Surrogate-model predictions

At the ML-r²SCAN+rVV10 level, Fm-3m Ir(110) on Pnma Ca2GeO4(010) (remark: this method failed a lab check: work of separation) shows a work of separation of 1.4 J/m².